# Learned estimates of DFT results for materials that may not exist (not first-principles results)

1. Co2PdSn4 in R-3m: ML-r2SCAN estimated E<sub>g</sub> 0.00 eV